Surrogate-model predictions.

Calculations on Fr3Rb2CeF9 (P-3m1, trigonal) with ML-r²SCAN yield a ΔE_f of -3.31 eV atom⁻¹.